Machine-learning estimates, not calculations

estimated HSE06 predicts that interstitial Ru with charge +1 in rhombohedral LiTaO3 has a diffusion barrier of 1.99 eV.